## cubic RbI(100) covered by hexagonal Hf(10-10), coincidence cell 2
ML-r2SCAN+rVV10 results
interface dipole: 1.85 eV

## tetragonal CuGaSe2(101) covered by hexagonal MoSe2(0001)
ML-r2SCAN+rVV10 results
interface dipole: -0.10 eV